Machine-learning estimates for possibly hypothetical materials (not simulated directly).

Task: estimate the ML-r2SCAN with HSE06 band edges result for the Zn/O-terminated diamond(111) metal-semiconductor junction (remark: this method failed a lab check).
Answer: electron injection barrier 4.20 eV

Q: What does ML-r2SCAN with HSE06 band edges give for the Sc/AlN(0001) metal-semiconductor junction (remark: this method failed a lab check)?
A: The electron injection barrier is 2.93 eV.

Q: What does ML-r2SCAN with HSE06 band edges give for the ScSe/6H-SiC(0001̄) metal-semiconductor junction (remark: this method failed a lab check)?
A: The electron injection barrier is 1.99 eV.

Q: What does ML-r2SCAN with HSE06 band edges give for the YIr₂/Si(110) metal-semiconductor junction, with interfacial Al (remark: this method failed a lab check)?
A: The electron injection barrier is 0.57 eV.

Q: What does ML-r2SCAN with HSE06 band edges give for the TiSb/AlGaAs₂(001) metal-semiconductor junction (remark: this method failed a lab check)?
A: The electron injection barrier is 0.82 eV.

Task: estimate the ML-r2SCAN with HSE06 band edges result for the NbGe₂/AlN(0001) metal-semiconductor junction (remark: this method failed a lab check).
Answer: electron injection barrier 2.59 eV

Q: What does ML-r2SCAN with HSE06 band edges give for the ScAs/GaN(0001) metal-semiconductor junction (remark: this method failed a lab check)?
A: The electron injection barrier is 1.01 eV.

Task: estimate the ML-r2SCAN with HSE06 band edges result for the PdSi/AlN(101̄0) metal-semiconductor junction (remark: this method failed a lab check).
Answer: electron injection barrier 2.55 eV

Q: What does ML-r2SCAN with HSE06 band edges give for the LaH₂/6H-SiC(0001̄) metal-semiconductor junction (remark: this method failed a lab check)?
A: The electron injection barrier is 1.94 eV.

Task: estimate the ML-r2SCAN with HSE06 band edges result for Pd2Ge on Ge(110) (remark: this method failed a lab check).
Answer: electron injection barrier 0.60 eV

Task: estimate the ML-r2SCAN with HSE06 band edges result for the TiFe/GaN(101̄0) metal-semiconductor junction (remark: this method failed a lab check).
Answer: electron injection barrier 0.56 eV

Q: What does ML-r2SCAN with HSE06 band edges give for the Hf₃Ge₂/4H-SiC(0001) metal-semiconductor junction (remark: this method failed a lab check)?
A: The electron injection barrier is 0.95 eV.

Q: What does ML-r2SCAN with HSE06 band edges give for YPt2 on Si(001) (remark: this method failed a lab check)?
A: The electron injection barrier is 0.49 eV.

Task: estimate the ML-r2SCAN with HSE06 band edges result for the NbIr₃/InP(001) metal-semiconductor junction (remark: this method failed a lab check).
Answer: electron injection barrier 0.41 eV

Q: What does ML-r2SCAN with HSE06 band edges give for the Zn/F-terminated diamond(110) metal-semiconductor junction (remark: this method failed a lab check)?
A: The electron injection barrier is 0.73 eV.

Q: What does ML-r2SCAN with HSE06 band edges give for the Au₃Cu/SiGe(110) metal-semiconductor junction (remark: this method failed a lab check)?
A: The electron injection barrier is 0.81 eV.

Task: estimate the ML-r2SCAN with HSE06 band edges result for MoAl5 on BAs(001) (remark: this method failed a lab check).
Answer: electron injection barrier 1.23 eV

Task: estimate the ML-r2SCAN with HSE06 band edges result for the ZrGa₂/CdS(0001̄) metal-semiconductor junction (remark: this method failed a lab check).
Answer: electron injection barrier 0.37 eV

Task: estimate the ML-r2SCAN with HSE06 band edges result for the PtZn/Si(111) metal-semiconductor junction (remark: this method failed a lab check).
Answer: electron injection barrier 0.69 eV

Q: What does ML-r2SCAN with HSE06 band edges give for MgCu2 on Si(111) (remark: this method failed a lab check)?
A: The electron injection barrier is 0.51 eV.

Q: What does ML-r2SCAN with HSE06 band edges give for the Pt₂Ga₃/GaN(101̄0) metal-semiconductor junction (remark: this method failed a lab check)?
A: The electron injection barrier is 1.17 eV.

Task: estimate the ML-r2SCAN with HSE06 band edges result for the TaPd₃/diamond(111) metal-semiconductor junction (remark: this method failed a lab check).
Answer: electron injection barrier 4.18 eV

Q: What does ML-r2SCAN with HSE06 band edges give for the W₅Si₃/Si(001) metal-semiconductor junction, with interfacial Bi (remark: this method failed a lab check)?
A: The electron injection barrier is 0.50 eV.

Q: What does ML-r2SCAN with HSE06 band edges give for the Ti₃Pd₅/Si(111) metal-semiconductor junction, with interfacial Ca (remark: this method failed a lab check)?
A: The electron injection barrier is 0.41 eV.

Task: estimate the ML-r2SCAN with HSE06 band edges result for the Ti₂Ga/diamond(111) metal-semiconductor junction (remark: this method failed a lab check).
Answer: electron injection barrier 3.90 eV

Q: What does ML-r2SCAN with HSE06 band edges give for the LaZn₅/Si(001) metal-semiconductor junction, with interfacial S (remark: this method failed a lab check)?
A: The electron injection barrier is 0.31 eV.

Q: What does ML-r2SCAN with HSE06 band edges give for TiRu on Ga2AsSb(001) (remark: this method failed a lab check)?
A: The electron injection barrier is 0.09 eV.

Q: What does ML-r2SCAN with HSE06 band edges give for the GdSi₂/BP(001) metal-semiconductor junction (remark: this method failed a lab check; 4f levels left out)?
A: The electron injection barrier is 1.09 eV.

Task: estimate the ML-r2SCAN with HSE06 band edges result for the Pd₂Si/F-terminated diamond(110) metal-semiconductor junction (remark: this method failed a lab check).
Answer: electron injection barrier 0.86 eV

Q: What does ML-r2SCAN with HSE06 band edges give for PdGa5 on CdS(000-1) (remark: this method failed a lab check)?
A: The electron injection barrier is 0.14 eV.

Q: What does ML-r2SCAN with HSE06 band edges give for the YRh₂/ZnS(110) metal-semiconductor junction (remark: this method failed a lab check)?
A: The electron injection barrier is 1.06 eV.

Q: What does ML-r2SCAN with HSE06 band edges give for PtPb4 on BAs(001) (remark: this method failed a lab check)?
A: The electron injection barrier is 1.39 eV.